Machine-learning estimates, not calculations

α-quartz GeO2 [P3121], As hopping between interstitial positions, 5+ charge state by ML-predicted r2SCAN -> migration barrier 1.47 eV
ordered ferroelectric HfZrO4 [Pc], Fe hopping between interstitial positions, 2+ charge state by ML-estimated r2SCAN -> migration barrier 2.27 eV
SiC [P63mc], Nb migration by the vacancy mechanism, 4H, on Si's site, paired with a vacancy of Si, charge -1 by estimated HSE06 -> migration barrier 4.59 eV
β-Ga2O3 [C2/m], Si hopping between interstitial positions, 2+ charge state by ML-predicted r2SCAN -> migration barrier 0.97 eV
GaAs [F-43m], Cr migration by the interstitial mechanism, zinc-blende, charge +2 by ML-r2SCAN -> migration barrier 0.72 eV
MgO, Cd hopping between interstitial positions, neutral charge state by ML-estimated HSE06 -> migration barrier 0.8 eV
CdTe, Nb hopping between interstitial positions, 2+ charge state by estimated r2SCAN -> migration barrier 0.91 eV
rock-salt TaC [Fm-3m], vacancy-assisted diffusion of substitutional Fe on C sites by ML-r2SCAN -> migration barrier 3.93 eV
Cu2O [Pn-3m], C migration by the interstitial mechanism, cuprite, charge +2 by estimated r2SCAN -> migration barrier 0.99 eV
rhombohedral LaAlO3 [R-3c], Ca hopping between interstitial positions, 2+ charge state by surrogate r2SCAN -> migration barrier 1.57 eV
Ge, Re hopping between interstitial positions, 2+ charge state by ML-r2SCAN -> migration barrier 0.99 eV
HfO2 [Pca21], P migration by the interstitial mechanism, polar orthorhombic, charge +3 by ML-predicted HSE06 -> migration barrier 1.57 eV
rutile TiO2 [P42/mnm], Ga hopping between interstitial positions, 1+ charge state by ML-predicted r2SCAN -> migration barrier 0.8 eV
GaN, Ag hopping between interstitial positions, 1+ charge state by ML-predicted HSE06 -> migration barrier 0.88 eV
HfSiO4 [I41/amd], Ti migration by the interstitial mechanism, zircon-type, charge +3 by estimated HSE06 -> migration barrier 0.63 eV
ordered crystalline InGaZnO4 [P2/m], S hopping between interstitial positions, 2- charge state by ML-r2SCAN -> migration barrier 1.16 eV
wurtzite BeO [P63mc], Sb hopping between interstitial positions, neutral charge state by ML-estimated HSE06 -> migration barrier 1.33 eV
diamond-cubic C [Fd-3m], vacancy-assisted diffusion of substitutional Fe on C sites, 2- charge state by ML-r2SCAN -> migration barrier 7.24 eV
bulk 2H-MoS2 [P63/mmc], Y hopping between interstitial positions, 1+ charge state by ML-predicted r2SCAN -> migration barrier 1.53 eV
α-quartz SiO2 [P3221], Ga hopping between interstitial positions, 1+ charge state by ML-predicted r2SCAN -> migration barrier 0.27 eV
La2O3 [P-3m1], C migration by the vacancy mechanism, hexagonal, on La's site, paired with a vacancy of La, charge -2 by ML-r2SCAN -> migration barrier 2.03 eV
β-Si3N4 [P63/m], Te hopping between interstitial positions, 2+ charge state by estimated HSE06 -> migration barrier 0.25 eV
ZnO, Ti hopping between interstitial positions, 3+ charge state by ML-HSE06 -> migration barrier 1.27 eV
bulk 2H-WSe2 [P63/mmc], Zr hopping between interstitial positions, 2+ charge state by ML-estimated HSE06 -> migration barrier 1.75 eV
bixbyite Y2O3 [Ia-3], B hopping between interstitial positions, 3+ charge state by ML-r2SCAN -> migration barrier 2 eV
Si, vacancy-assisted diffusion of substitutional Hf on Si sites, neutral charge state by surrogate r2SCAN -> migration barrier 2.28 eV
GaP, Au hopping between interstitial positions, 1+ charge state by estimated HSE06 -> migration barrier 0.51 eV
rutile SnO2 [P42/mnm], vacancy-assisted diffusion of substitutional C on Sn sites, 4- charge state by estimated HSE06 -> migration barrier 2.43 eV
Al2O3 [C2/m], As migration by the interstitial mechanism, θ-phase, charge +1 by ML-r2SCAN -> migration barrier 0.47 eV
AlAs, Br hopping between interstitial positions, 1- charge state by surrogate r2SCAN -> migration barrier 1.02 eV
Y3Al5O12 [Ia-3d], S migration by the vacancy mechanism, garnet, on O's site, paired with a vacancy of O, charge 0 by surrogate HSE06 -> migration barrier 3.72 eV
bixbyite In2O3 [Ia-3], vacancy-assisted diffusion of substitutional As on O sites, 1+ charge state by ML-r2SCAN -> migration barrier 2.36 eV